| compound | space group | method | estimated direct band gap [eV] |
|---|---|---|---|
| Hf3ZrVAs4Ir3 | #5 | ML-HSE | 1.1 |
| PdO2 | #60 | ML-r2SCAN+U | 0.5 |
| TlKBr4 | C2/m | ML-HSE | 2.4 |
| MgCdGe3Te5 | #160 | ML-HSE | 1.3 |
| PtWO4 | #88 | ML-HSE | 2.8 |
| Ir2Si2O7 | P31c | ML-HSE | 3.5 |
| Hg2Nb2O7 | Fd-3m | ML-r2SCANh | 2.3 |
| Sr2Ca2Si3C | #33 | ML-HSE | 0.8 |
| CsZn2NpI8 | #148 | ML-r2SCAN+rVV10 | 1.9 |
| K3Rb2UO6 | #12 | ML-r²SCAN | 1.9 |
| Sc10H14N8O2 | #2 | ML-HSE | 3.1 |
| TlMg4YSe6 | #141 | ML-HSE | 2.2 |
| C16H28Se2O16S2 | P-1 | ML-r2SCAN+rVV10 | 3.8 |
| NaAgHgF4 | #74 | ML-r²SCAN | 1.2 |
| Ce3Pu3Mg2Tl4O24 | #2 | ML-r2SCAN+U | 1.5 |
| LuAl7Te16O44 | #1 | ML-r2SCAN+U | 3.4 |